Estimated by a model fitted to DFT

Calculations on TmAu (110)/AcH2 (110) with surrogate r²SCAN+rVV10 yield an ideal work of separation of 1.58 J/m².